# Learned estimates of DFT results

When a-Nb0.9Nd0.1O2.4 deposited on gallium nitride is calculated with ML-r2SCAN with hybrid band edges (remark: a learned potential made the glass; this method failed a lab check; 4f levels left out), the electron barrier is 0.89 eV. When As2BiO5(OH) (2L) is calculated with ML-r2SCAN+rVV10 (remark: this method failed a lab check), the work of separation is 0.323 J/m². We ran ML-DFT (r2SCAN) on a (110)-oriented surface of NiHo4B14 (space group No. 128) and found that its work function is 3.70 eV. When a largely disordered CaTi/a-HfSiO4 gate stack, with 2 O/nm² at the interface is calculated with ML-DFT (r2SCAN) (remark: a learned potential made the glass), the unrelaxed work of separation is 3.20 J/m². When Sb on Ge's site in Ca2TiSnGe2O10 (space group P-1) is calculated with ML-hybrid DFT (HSE06) (remark: further charges may be stable), the transition level above valence band (+1/0) is 3.88 eV. When the Mn_Nb + Nb_Mn antisite pair in AlMnNb (space group No. 189) (charge: 0) is calculated with ML-DFT (r2SCAN), the energy to exchange two nearby atoms is 0.86 eV. We ran ML-r2SCAN+rVV10 with HSE06 band edges on a face-centered cubic silver(110) contact on tetragonal thallium indium diselenide (110) (remark: this method failed a lab check) and found that its electron barrier is 0.07 eV. We ran an ML model of the study of a defect (r2SCAN, against HSE06's band edges) on a Sb(Te) center in Zn2TeOsO5 (space group No. 122) (remark: further charges may be stable) and found that its defect's formation energy in mid-gap, under the growth that favours it is 0.59 eV. When amorphous Si0.88Ge0.12O2 is calculated with ML-r2SCAN with HSE06's shift (remark: a learned potential made the glass; this method failed a lab check), the estimated Tauc gap is 6.48 eV. We ran ML-hybrid DFT (HSE06) on H24C13N6O7 (space group No. 65) (remark: without LO-TO splitting) and found that its highest zone-center phonon is 3569 cm-1. We ran ML-r2SCAN+rVV10 on amorphous In47K24Cu21B8 oxide (remark: a learned potential made the glass) and found that its density is 5.25 g/cm³. When amorphous La0.59Si0.22Ti0.19O1.705 is calculated with ML-DFT (r2SCAN) (remark: a learned potential made the glass), the estimated gap with tail states is 3.76 eV. We ran ML-DFT (r2SCAN) on a (103)-oriented surface of Cu2GdLaO2Se2 (space group No. 99) and found that its ionization potential is 3.73 eV. When amorphous Si0.87Sc0.13OxNy (N/(N+O) = 0.12) is calculated with ML-DFT (r2SCAN) (remark: a learned potential made the glass), the formation energy is -2.73 eV/atom. We ran ML-r2SCAN+rVV10 on AlNaRb2Cl6 (space group No. 225) and found that its formation energy is -2.16 eV/atom. When Ca8PoS7 (space group R-3m) is calculated with ML-r2SCAN+rVV10, the bulk modulus is 60 GPa. When a (103)-oriented surface of Hf2Si (space group No. 140) is calculated with ML-DFT (r2SCAN), the surface energy is 2.50 J/m2. We ran ML-r2SCAN with HSE06's shift on amorphous Si0.76Y0.19Ca0.05OxNy (N/(N+O) = 0.26) (remark: a learned potential made the glass; this method failed a lab check) and found that its estimated Tauc gap is 5.21 eV. We ran ML-r2SCAN+rVV10 with HSE06 band edges on Fm-3m ZrB12(110) on Fm-3m SrS(100) (remark: this method failed a lab check) and found that its electron barrier is 0.81 eV. When Ta2V2Ga2SiAg12S21 (space group Aem2) is calculated with ML-hybrid DFT (HSE06), the estimated band gap is 1.58 eV. We ran ML-r2SCAN+rVV10 on amorphous Ga16Sb24Se60 (remark: a learned potential made the glass) and found that its formation energy is -0.35 eV/atom. When a S(i) center in ordered Zn0.8Hg0.2S (space group No. 119) is calculated with ML-r2SCAN with HSE06 band edges (remark: further charges may be stable), the transition level above valence band (+1/0) is 0.62 eV. We ran ML-DFT (r2SCAN) on a (-111)-oriented surface of MnCo2Te4Pt (space group No. 1) and found that its work function is 4.82 eV. When SnGa2Au2Se4 (space group No. 14) is calculated with ML-DFT (r2SCAN), the formation energy is -0.45 eV/atom. We ran an ML model of a learned potential on amorphous Y58As40Al2 oxynitride with 34% N and found that its density is 4.86 g/cm³. When amorphous Zr0.47Al0.34La0.14Hf0.05O1.76 is calculated with ML-r2SCAN+rVV10 (remark: a learned potential made the glass), the density is 5.21 g/cm³. When amorphous Ni55Ba45 oxide is calculated with ML-DFT (r2SCAN) (remark: a learned potential made the glass), the static dielectric constant is 14.0. When a (211)-oriented surface of ordered ZrGa1.0625In0.9375 (space group No. 217) is calculated with ML-DFT (r2SCAN), the adsorption energy of H by r2SCAN is -0.88 eV. We ran ML-r2SCAN+rVV10 on amorphous Al60Hf21Bi19 oxynitride with 46% N (remark: a learned potential made the glass) and found that its Young's modulus is 140 GPa. When 1L tin diselenide in contact with titanium nitride (110) is calculated with ML-r2SCAN+rVV10, the unrelaxed work of separation is 3.55 J/m². We ran ML-DFT (r2SCAN) on a neutral Vac(Ta) center in TaScGe (space group No. 129) (Ta-rich regime) and found that its formation energy is 2.35 eV. We ran ML-DFT (r2SCAN) on TmBO3 (space group No. 2) and found that its shear modulus is 64 GPa.